Formula & Theory & Remark & Schottky barrier height for electrons [eV] \\
\hline
GdSi$_2$/GaP(110) Schottky contact & ML-r²SCAN with HSE06 band edges & this method failed a lab check; 4f levels left out & 1.32 \\
PtBi/AlGaSb$_2$(001) Schottky contact & ML-r²SCAN with HSE06 band edges & this method failed a lab check & 0.52 \\
MnCoSi on 4H-SiC(0001) & ML-r²SCAN with HSE06 band edges & this method failed a lab check & 1.24 \\
CuGa2 on Cd2SeTe(110) & ML-r²SCAN with HSE06 band edges & this method failed a lab check & 0.00 \\
Y3Si5 on GaN(0001) & ML-r²SCAN with HSE06 band edges & this method failed a lab check & 0.61 \\
PdSi/O-terminated diamond(001) Schottky contact & ML-r²SCAN with HSE06 band edges & this method failed a lab check & 2.96 \\
ErZn$_{12}$/ZnO(0001) Schottky contact & ML-r²SCAN with HSE06 band edges & this method failed a lab check; 4f levels left out & -0.63 \\
Ca$_5$Sb$_3$/In$_2$AsP(110) Schottky contact & ML-r²SCAN with HSE06 band edges & this method failed a lab check & -0.19 \\
ScSi/GaN(10$\bar{1}$0) Schottky contact & ML-r²SCAN with HSE06 band edges & this method failed a lab check & 0.92 \\
Ta$_2$Co/SiGe(110) Schottky contact & ML-r²SCAN with HSE06 band edges & this method failed a lab check & 0.65 \\
ReB2 on 6H-SiC(0001) & ML-r²SCAN with HSE06 band edges & this method failed a lab check & 0.32 \\
LaTe/Cd$_2$SeTe(001) Schottky contact & ML-r²SCAN with HSE06 band edges & this method failed a lab check & -0.23 \\
TiS/β-Ga$_2$O$_3$($\bar{2}$01) Schottky contact & ML-r²SCAN with HSE06 band edges & this method failed a lab check & -0.31 \\
ZrIr3 on F-terminated diamond(001) & ML-r²SCAN with HSE06 band edges & this method failed a lab check & 0.79 \\
WIr3 on AlGaN2(10-10) & ML-r²SCAN with HSE06 band edges & this method failed a lab check & 2.11 \\
Pt3In on CdTe(001) & ML-r²SCAN with HSE06 band edges & this method failed a lab check & 0.42 \\
TiSb/AlGaN$_2$(000$\bar{1}$) Schottky contact & ML-r²SCAN with HSE06 band edges & this method failed a lab check & 1.09 \\
Zr2Rh on ZnTe(001) & ML-r²SCAN with HSE06 band edges & this method failed a lab check & 1.14 \\
WN/4H-SiC(000$\bar{1}$) Schottky contact & ML-r²SCAN with HSE06 band edges & this method failed a lab check & 1.29 \\
SrVO$_3$/α-Ga$_2$O$_3$(0001) Schottky contact & ML-r²SCAN with HSE06 band edges & this method failed a lab check & 1.23 \\
VAu$_2$/O-terminated diamond(110) Schottky contact & ML-r²SCAN with HSE06 band edges & this method failed a lab check & 3.40 \\
ScGa on Si(111), with segregated Mo & ML-r²SCAN with HSE06 band edges & this method failed a lab check & 0.30 \\
Ti$_3$Rh$_5$/AlN(000$\bar{1}$) Schottky contact & ML-r²SCAN with HSE06 band edges & this method failed a lab check & 2.54 \\
Yb$_3$Si$_5$/4H-SiC(0001) Schottky contact & ML-r²SCAN with HSE06 band edges & this method failed a lab check & 1.22 \\
Ni$_3$B/H-terminated diamond(001) Schottky contact & ML-r²SCAN with HSE06 band edges & this method failed a lab check & 4.84 \\
VAu$_2$/Ge(110) Schottky contact & ML-r²SCAN with HSE06 band edges & this method failed a lab check & 0.65 \\
NbSn$_2$/GaN(10$\bar{1}$0) Schottky contact & ML-r²SCAN with HSE06 band edges & this method failed a lab check & 0.87 \\
Pd$_5$B$_2$/Ge(111) Schottky contact & ML-r²SCAN with HSE06 band edges & this method failed a lab check & 0.66 \\
La$_2$Sn$_5$/diamond(111) Schottky contact & ML-r²SCAN with HSE06 band edges & this method failed a lab check & 4.07 \\
HfC on c-BN(110) & ML-r²SCAN with HSE06 band edges & this method failed a lab check & 3.17 \\
MoAl$_5$/GaP(110) Schottky contact & ML-r²SCAN with HSE06 band edges & this method failed a lab check & 1.17 \\
Nb$_3$Au$_2$/InGaAs$_2$(110) Schottky contact & ML-r²SCAN with HSE06 band edges & this method failed a lab check & -0.06 \\